# Machine-learning estimates for real and hypothetical materials (not simulated directly)

a-TiNbO (atomic ratio Ti:Nb:O = 65:32:3, 2.977 g/cc) by ML-r2SCAN+rVV10 (remark: a learned potential made the glass) → formation energy 0.2 eV/atom
amorphous Mn62Ta25B6Si7 by ML-r2SCAN meta-GGA (remark: a learned potential made the glass) → formation energy 0.1 eV/atom